A machine-learned model estimated all of the following values to approximate the stated functional; they are not calculations or measurements. Some random noise has been added.

In ML-predicted r2SCAN, the segregation energy per atom (most stable interface position minus a position inside the semiconductor) associated with the Ge-on-Si substitution at the boundary between Si(111) and a film of Pd5B2 (remark: an idealized interface) is -0.21 eV.
Property: impurity-modified work of separation; system: In(101) bonded to Mo-terminated SrMoO3(001) (cubic perovskite type) with Cr at an areal density of 11.5 nm^-2 in between (remark: not checked against measurements); ML-predicted r2SCAN value: about 2.49 J m-2.
Our ML-predicted r2SCAN+rVV10 estimate of the relaxed work of separation (impurity left on the energetically preferred surface) for a layer of Pd(001) on a substrate of Pd-terminated PdCoO2(0001) (delafossite type) with 2/3 ML of B sandwiched between them (remark: this method has passed no lab check, and failed one on pairs that react) is 4.6 J m-2.
The interface segregation energy for an interstitial Hf atom at the Ge(001) face beneath a layer of VRh (remark: an idealized interface), according to ML-predicted r2SCAN, is about -3.47 eV.
